Crystal & Symmetry & Case & Functional & IP [eV] \\
\hline
Pb3SnSe5 & P21 & (101) surface & ML-r2SCAN+rVV10 & 5.25 \\